# A fitted model's guesses for known or invented materials (not first-principles results)

* Y8Sc7AlO24 in Imm2: ML-r2SCAN+U bulk modulus 163 GPa
* orthorhombic TmLiO2 in Pnnm: ML-DFT-r2SCAN bulk modulus 120 GPa
* monoclinic SmAcBe2O5 in C2: ML-DFT-r2SCAN bulk modulus 152 GPa
* cubic Mo4ZnF8 in F-43m: ML-r2SCAN+rVV10 bulk modulus 49.1 GPa